Rh2Se (Fm-3m), Se migration by the interstitial mechanism, path: the easiest by ML-r²SCAN on a learned potential's paths → migration barrier 1.02 eV
Mg10Fe3O16 (C2/m) by ML-HSE06 → energy of formation -2.34 eV per atom
hafnium(IV) nitride (Hf3N4) (I-43d) by ML-r2SCAN (remark: without LO-TO splitting) → top optical phonon 694 cm⁻¹
nickel bismuthide (NiBi) (P63/mmc) by ML-r2SCAN → resistivity at 300 K 10.2 μΩ cm